Learned estimates of DFT results for materials that may not exist

Crystal	Symmetry	System	Functional	Remark	Result
Ba7AlIn7As8S	P321	-	ML-r2SCAN+rVV10	-	shear modulus 25.5 GPa
amorphous SiO₂/HfO₂ with a mixed-oxide dipole layer (50% Ba, 50% Li)	-	-	ML-DFT (r2SCAN)	a learned potential made the glass; this method failed a lab check; the HfO2 is largely crystalline	threshold shift -1.199 V
tetragonal tin	I4₁/amd, tetragonal	isolated Ge solute atom	ML-DFT (r2SCAN)	-	heat of solution from its element 0.47 eV
rhombohedral Al₄O₃(AsO₄)₂	R32, rhombohedral	(112̄0) slab, from the bulk band edges	ML-hybrid DFT (HSE06)	-	ionization potential 9.73 eV
CuZn(110) on TiO2(110) (rutile structure)	-	-	ML-r2SCAN+rVV10	this method failed a lab check	work of separation 1.07 J/m²
cubic Sc₃Ga₅O₁₂	Ia3̄d, cubic	S-for-O substitution, in the growth limit that most favours this defect	ML-r2SCAN with HSE06 band edges	further charges may be stable	formation energy with Fermi level in mid gap 2.36 eV
monoclinic terbium orthophosphate	P2₁/c, monoclinic	(100) slab	ML-DFT (r2SCAN)	4f levels left out	ionization potential 7.19 eV
monoclinic Y₂CuB₄O₁₀	P2₁/c, monoclinic	migration of the B interstitial, ion charge: 2, path: the easiest	ML-HSE06 on a learned potential's paths	-	migration barrier 1.27 eV
rhombohedral ThZrC₂	R3̄m, rhombohedral	(0001) slab	ML-DFT (r2SCAN)	-	work function 2.46 eV
monoclinic Ba₃Sn₂P₄	P2₁/c, monoclinic	Si-for-P substitution	ML-r2SCAN+rVV10 with HSE06 band edges	further charges may be stable	transition level above valence band (0/-1) 0.60 eV
BaMg15Hg8Te8Se16	P1	(11-1) surface	ML-DFT (r2SCAN)	-	surface energy 0.34 J/m²
monoclinic SrLi₆Ge₆Sb₂Te₁₃	Cc, monoclinic	Te vacancy migration, ion charge: -2, path: the easiest	ML-r2SCAN+rVV10 on a learned potential's paths	-	migration barrier 0.94 eV
tetragonal La₂RhPd₃As₄	P4̄m2, tetragonal	-	ML-DFT (r2SCAN)	-	energy of formation -0.98 eV per atom
Ta3MnSi2AgS6	Imma	-	ML-DFT (r2SCAN)	without LO-TO splitting	top optical phonon 473 cm⁻¹
Pnma LaAsTe(001)/Pnma Ba₃GeO(010) interface	-	-	ML-r2SCAN+rVV10 with HSE06 band edges	-	valence offset (film less substrate) -0.45 eV
P4mm BaTiO₃(110)/Pnma GeS(100) interface	-	-	ML-r2SCAN+rVV10 with HSE06 band edges	-	valence offset (film less substrate) -2.69 eV
amorphous In59Ga32Hf9 oxide	-	-	ML-r2SCAN+rVV10	a learned potential made the glass	density 6.69 g/cm³
Hf₂Si deposited on AlP(110)	-	-	ML-DFT (r2SCAN)	-	interface energy 0.97 J/m²
rhombohedral Ni₃S₈	R3̄, rhombohedral	(101̄0) slab	ML-RPBE	-	adsorption energy of O by RPBE 1.51 eV
1L-MoTe₂ on a Ni(110) electrode	-	-	ML-r2SCAN+rVV10	-	unrelaxed work of separation 1.53 J/m²
Nb3Ga2 on GaSb(001)	-	-	ML-DFT (r2SCAN)	-	interface energy 1.08 J/m²
tetragonal MnInAg₄Au₂	P4/mmm, tetragonal	-	ML-DFT (r2SCAN)	-	bulk modulus 110 GPa
a-HfO₂–crystalline NbW interface	-	-	ML-DFT (r2SCAN)	a learned potential made the glass	unrelaxed work of separation 3.01 J/m²
Ta	Im-3m	dilute Sr solute	ML-DFT (r2SCAN)	-	heat of solution from its element 4.22 eV